ZnAg2GeAs4S7 in I-4, Ag migration by the vacancy mechanism, charge: 1, path: the easiest by ML-HSE06 on a learned potential's paths => migration barrier Em 0.60 eV
AlFe2Si2Ge4S3 in C2/c, Al(i) migration, ion charge: 1, path: the easiest by ML-HSE06 on a learned potential's paths => migration barrier Em 0.81 eV
Ba5Se4S in Immm, S migration by the vacancy mechanism, charge: 1, path: the easiest by ML-HSE06 on a learned potential's paths => migration barrier Em 1.76 eV
MgMnTi2O6 in R3, Ti diffusion via vacancies, ion charge: 2, path: the easiest by ML-HSE06 on a learned potential's paths => migration barrier Em 2.10 eV
AsSe in P21/c, Se diffusion via vacancies, ion charge: -2, path: the easiest by ML-r2SCAN+rVV10 on a learned potential's paths => migration barrier Em 0.78 eV
AgCu2F6 in C2/m, Ag migration by the interstitial mechanism, path: the easiest by ML-r2SCAN on a learned potential's paths => migration barrier Em 0.19 eV
PbGaSbO4 in P42/m, O diffusion via vacancies, ion charge: -2, path: the easiest by ML-r2SCAN on a learned potential's paths => migration barrier Em 0.63 eV
RbAlTe4Ru in I4/mcm, Ru diffusion via vacancies, ion charge: 2, path: the easiest by ML-HSE06 on a learned potential's paths => migration barrier Em 1.91 eV
Cu2InO4 in C2/m, O(i) migration, path: the easiest by ML-r2SCAN on a learned potential's paths => migration barrier Em 0.96 eV
BaRaBi4O8 in Pbcm, Ra migration by the vacancy mechanism, charge: 2, path: the easiest by ML-r2SCAN on a learned potential's paths => migration barrier Em 1.57 eV
HgZnSe2 in I-42d, Se migration by the interstitial mechanism, path: the easiest by ML-r2SCAN on a learned potential's paths => migration barrier Em 0.18 eV
Sr3AlInIr7Pd3 in Amm2, Sr diffusion via vacancies, path: the easiest by ML-r2SCAN on a learned potential's paths => migration barrier Em 1.48 eV
Ti3SiO8 in P1, O diffusion via vacancies, ion charge: -2, path: the easiest by ML-r2SCAN on a learned potential's paths => migration barrier Em 0.88 eV
ordered Mg0.5Zn0.5O in P4/nmm, O diffusion via vacancies, ion charge: -2, path: the easiest by ML-r2SCAN on a learned potential's paths => migration barrier Em 1.40 eV
MgIrAl2 in P21/c, Mg(i) migration, path: the easiest by ML-r2SCAN on a learned potential's paths => migration barrier Em 0.37 eV
Mg6Se5S in P31m, Mg diffusion via vacancies, ion charge: 1, path: the easiest by ML-r2SCAN on a learned potential's paths => migration barrier Em 0.77 eV